Q: What does ML-r2SCAN meta-GGA give for crystalline Mo3YN4 on amorphous Al2O3 (remark: a learned potential made the glass)?
A: The work per unit area to separate the interface without relaxation is 1.8 J/m^2.

Task: estimate the ML-r2SCAN meta-GGA result for a TaZr gate electrode on amorphous HfO₂, with 7 interfacial O atoms per nm² (remark: a learned potential made the glass).
Answer: work per unit area to separate the interface without relaxation 3.0 J/m^2

Task: estimate the ML-r2SCAN meta-GGA result for a Mo₃Y gate electrode on amorphous SiO₂ (remark: a learned potential made the glass).
Answer: work per unit area to separate the interface without relaxation 2.4 J/m^2

Task: estimate the ML-r2SCAN meta-GGA result for a crystalline W₃TaN₄ gate electrode on amorphous HfO₂ (remark: a learned potential made the glass).
Answer: work per unit area to separate the interface without relaxation 1.4 J/m^2

Q: What does ML-r2SCAN meta-GGA give for a BeW gate electrode on amorphous HfSiO₄ (remark: a learned potential made the glass)?
A: The work per unit area to separate the interface without relaxation is 2.0 J/m^2.

Q: What does ML-r2SCAN meta-GGA give for crystalline PtPb on amorphous HfO2 (remark: a learned potential made the glass)?
A: The work per unit area to separate the interface without relaxation is 0.4 J/m^2.

Task: estimate the ML-r2SCAN meta-GGA result for a Nb₃W gate electrode on amorphous ZrO₂, with 7 interfacial O atoms per nm² (remark: a learned potential made the glass).
Answer: work per unit area to separate the interface without relaxation 3.3 J/m^2

Task: estimate the ML-r2SCAN meta-GGA result for crystalline MoTiC2 on amorphous SiO2 (remark: a learned potential made the glass).
Answer: work per unit area to separate the interface without relaxation 0.6 J/m^2